Properties predicted by machine learning for known or invented materials

[ML-DFT (r2SCAN)] Na3BN2 (space group P21/c): r2SCAN band gap without spin-orbit coupling = 2.49 eV
[ML-DFT (r2SCAN)] Sr3B2N4 (space group #19): r2SCAN band gap without spin-orbit coupling = 3.16 eV
[ML-DFT (r2SCAN)] RbAgTeBr6 (space group #149): r2SCAN band gap without spin-orbit coupling = 2.36 eV
[ML-DFT (r2SCAN)] KCa7GaSn6Te7O42 (space group #1): r2SCAN band gap without spin-orbit coupling = 2.85 eV
[ML-DFT (r2SCAN)] Rb2TiCl2F4 (space group #12): r2SCAN band gap without spin-orbit coupling = 3.57 eV
[ML-DFT (r2SCAN)] Ba2Ca(O2)3 (space group #15): r2SCAN band gap without spin-orbit coupling = 3.18 eV
[ML-DFT (r2SCAN)] SrEu2Ag4Sn3Te8 (space group P-3m1): r2SCAN band gap without spin-orbit coupling = 0.25 eV
[ML-DFT (r2SCAN)] NaZnGaF6 (space group #163): r2SCAN band gap without spin-orbit coupling = 5.77 eV
[ML-DFT (r2SCAN)] Rb2SnTeS2 (space group #12): r2SCAN band gap without spin-orbit coupling = 2.00 eV
[ML-DFT (r2SCAN)] FrGa(NH2)4 (space group #85): r2SCAN band gap without spin-orbit coupling = 3.70 eV
[ML-DFT (r2SCAN)] BaK2Se4 (space group P21/m): r2SCAN band gap without spin-orbit coupling = 1.00 eV
[ML-DFT (r2SCAN)] FrLiAgBr3 (space group #1): r2SCAN band gap without spin-orbit coupling = 3.20 eV
[ML-DFT (r2SCAN)] CsIO4 (space group I41/amd): r2SCAN band gap without spin-orbit coupling = 3.41 eV
[ML-DFT (r2SCAN)] SiC6N4H8F6 (space group Cmmm): r2SCAN band gap without spin-orbit coupling = 3.60 eV
[ML-DFT (r2SCAN)] Rb4GeO3 (space group #9): r2SCAN band gap without spin-orbit coupling = 2.07 eV
[ML-DFT (r2SCAN)] KTl2InCl6 (space group #87): r2SCAN band gap without spin-orbit coupling = 4.02 eV
[ML-DFT (r2SCAN)] SrZn2F6 (space group #4): r2SCAN band gap without spin-orbit coupling = 5.13 eV
[ML-DFT (r2SCAN)] AgBiGeSe3 (space group #11): r2SCAN band gap without spin-orbit coupling = 0.83 eV
[ML-DFT (r2SCAN)] MgGa2Te4 (space group I-42m): r2SCAN band gap without spin-orbit coupling = 0.93 eV
[ML-DFT (r2SCAN)] K2S (potassium sulfide) (space group #224): r2SCAN band gap without spin-orbit coupling = 2.76 eV
[ML-DFT (r2SCAN)] Li2BeTiO4 (space group #82): r2SCAN band gap without spin-orbit coupling = 5.01 eV
[ML-DFT (r2SCAN)] KYOTe (space group #160): r2SCAN band gap without spin-orbit coupling = 1.97 eV
[ML-DFT (r2SCAN)] Ba4PbCeO8 (space group #10): r2SCAN band gap without spin-orbit coupling = 2.17 eV
[ML-DFT (r2SCAN)] CeY2Sc3Cd3Te12 (space group R3m): r2SCAN band gap without spin-orbit coupling = 0.61 eV